Machine-learning estimates, not calculations

Formula & Method & Remark & Work of separation [J/m²] \\
\hline
Ti$_2$C(100)/BiOF(001) & ML-r2SCAN+rVV10 & this method failed a lab check: work of separation & 2.17 \\
Pmmn Cu3Sn(100) on I41md TaP(001) & ML-r2SCAN+rVV10 & - & 3.72 \\
TbHg(111)/YPt$_2$(111) & ML-r2SCAN+rVV10 & - & 3.77 \\
Co$_2$Si(101)/CaAl$_4$O$_7$(100) & ML-r2SCAN+rVV10 & this method failed a lab check: work of separation & 1.07 \\
VN(100)/PdP$_2$O$_6$(010) & ML-r2SCAN+rVV10 & this method failed a lab check: work of separation & 1.34 \\
Fm-3m GdSb(100) on Pnnm CaBr2(100) & ML-r2SCAN+rVV10 & this method failed a lab check: work of separation & 0.63 \\
P4/nmm InBi(102) on Fddd RuGa2(111) & ML-r2SCAN+rVV10 & this method failed a lab check: work of separation & 1.3 \\
V$_3$B$_4$(001)/Au(100) & ML-r2SCAN+rVV10 & - & 4.43 \\
YNi$_2$(100)/β-W(100) & ML-r2SCAN+rVV10 & - & 5.01 \\
Cu(100)/Ca$_2$Si(100) & ML-r2SCAN+rVV10 & this method failed a lab check: work of separation & 1.47 \\
PrH$_2$(110)/RhSi(110) & ML-r2SCAN+rVV10 & - & 1.97 \\
ZrTe(10-10)/Pd$_7$Se$_2$(001) & ML-r2SCAN+rVV10 & - & 1.45 \\
film of V(110) on LaAlO$_3$(10−14) (rhombohedral perovskite type) & ML-r2SCAN+rVV10 & this method failed a lab check: a work of adhesion's change between two substrates & 2.37 \\
film of Ni(001) on B-ended Ta$_2$B(001) (CuAl2 type) & ML-r2SCAN+rVV10 & this method has passed no lab check, and failed one on pairs that react & 4.92 \\
Ag$_2$BaS$_2$(0001)/monoclinic BiVO$_4$(010) & ML-r2SCAN+rVV10 & - & 0.63 \\
NdHg(110)/VTc(111) & ML-r2SCAN+rVV10 & - & 3.15 \\